A fitted model's guesses for materials that may not exist (not simulated directly)

We ran ML-r2SCAN+rVV10 with HSE06 band edges on Sr3GeO(100) on top of trigonal SiO2(01-11), lattice match 2 and found that its valence offset (film less substrate) is 6.19 eV.
When Au(001) on top of Nb2C(0001) is calculated with ML-r2SCAN+rVV10 (remark: this method failed a lab check), the work of separation is 4.20 J/m².
We ran ML-r2SCAN+rVV10 with HSE06 band edges on ZrSiO4(110) on top of GeAsSe(001) and found that its valence offset (film less substrate) is -3.13 eV.
We ran ML-r2SCAN with HSE06 band edges on the Va_Si defect in barium tetragermanate-type BaSi4O9 [P321, trigonal] (remark: further charges may be stable) and found that its transition level above valence band (+1/0) is 1.61 eV.